Approximate values: calculated results with some random noise added.

This section concerns a complex of gallium-site carbon and gallium-site iron (C_Ga–Fe_Ga) in hexagonal GaN, whose Eb (positive if bound) for (C_Ga-Fe_Ga) (q = +2) formed from C_Ga (q = +2) + Fe_Ga (q = 0) in approximate HSE is about 0.3 eV.
Approximate PBE0 puts the Eb (positive if bound) for (S_O-Zn_Ga) (q = +5) formed from S_O (q = +4) + Zn_Ga (q = +1) for a complex of oxygen-site sulfur and gallium-site zinc (S_O–Zn_Ga) in monoclinic Ga2O3 (remark: S_O–Zn_Ga(+5) can rearrange into a lower defect; S_O–Zn_Ga(+5) has rearranged away from the named sites; S_O–Zn_Ga(+5) may not be converged; the host may rearrange around S_O–Zn_Ga(+5); S_O(+4) may not be converged; the host may rearrange around S_O(+4)) at about 3.3 eV.
For a complex of aluminum-site magnesium and aluminum-site silicon (Mg_Al–Si_Al) in wurtzite AlN, approximate PBE0 gives the Eb (positive if bound) for (Mg_Al-Si_Al) (q = 0) formed from Mg_Al (q = -1) + Si_Al (q = +1) as about 1.0 eV.
Checked the approximate PBE0 Eb (positive if bound) for (Y_Zr-V_O) (q = -1) formed from Y_Zr (q = -1) + V_O (q = 0) for a complex of zirconium-site yttrium and an oxygen-site vacancy (Y_Zr–V_O) in monoclinic ZrO2 and got -0.50 eV.
This section concerns a complex of aluminum-site carbon and oxygen-site carbon (C_Al–C_O) in corundum (Al2O3) (remark: C_Al–C_O(+5) may not be converged; the host may rearrange around C_Al–C_O(+5); C_O(+4) may not be converged; a level of C_Al–C_O may be missing), whose Eb (positive if bound) for (C_Al-C_O) (q = +5) formed from C_Al (q = +1) + C_O (q = +4) in approximate HSE is about 2.53 eV.
[approximate HSE] The Eb (positive if bound) for Fermi energy at the conduction band edge for a complex of nitrogen-site oxygen and fluorine at an interstitial site (O_N–F_i) in wurtzite GaN (P6_3mc) (remark: F_i can rearrange into a lower defect) is about 1.0 eV.
Using approximate r²SCAN, we find that the Eb (positive if bound) for (Al_Y-Al_Y) (q = 0) formed from Al_Y (q = 0) + Al_Y (q = 0) for a complex of yttrium-site aluminum and yttrium-site aluminum (Al_Y–Al_Y) in cubic Y2O3 is about 0.78 eV.
Here the Eb (positive if bound) for (Al_Hf-Ga_Hf) (q = 0) formed from Al_Hf (q = 0) + Ga_Hf (q = 0) for a complex of hafnium-site aluminum and hafnium-site gallium (Al_Hf–Ga_Hf) in ordered Hf0.5Zr0.5O2 (Pc, chemically ordered alloy) (remark: the host may rearrange around Al_Hf–Ga_Hf(0)) is given by approximate PBE0 as about 1.64 eV.
Approximate HSE puts the Eb (positive if bound) for Fermi energy at mid-gap for a vacancy of Cu next to a vacancy of O in Cu2O (Pn-3m) at -0.40 eV.
Evaluating the Eb (positive if bound) for (W_In-H_i) (q = +2) formed from W_In (q = +1) + H_i (q = +1) for a complex of indium-site tungsten and hydrogen at an interstitial site (W_In–H_i) in InGaZnO4 (indium gallium zinc oxide) (P2/m, chemically ordered alloy) with approximate PBE0 gives about -0.03 eV.
The Eb (positive if bound) for (Be_Ga-V_Ga) (q = 0) formed from Be_Ga (q = -1) + V_Ga (q = -1) + 2 h⁺ for a complex of gallium-site beryllium and a gallium-site vacancy (Be_Ga–V_Ga) in CuAu-I ordered In0.5Ga0.5As (P-4m2, chemically ordered alloy) (remark: Be_Ga–v_Ga(0) can rearrange into a lower defect; the host may rearrange around Be_Ga–v_Ga(0); Be_Ga–v_Ga can rearrange into a lower defect; v_Ga can rearrange into a lower defect), according to approximate HSE, is 0.2 eV.
If approximate HSE is used for Cd on Ga's site next to Mg on Ga's site in zinc-blende GaP (F-43m), the resulting Eb (positive if bound) for Fermi energy at the conduction band edge is -0.07 eV.
Entry for a complex of hafnium-site strontium and hafnium-site titanium (Sr_Hf–Ti_Hf) in ordered Hf0.5Zr0.5O2 (Pc, chemically ordered alloy): approximate HSE Eb (positive if bound) for Fermi energy at mid-gap = about 0.4 eV.
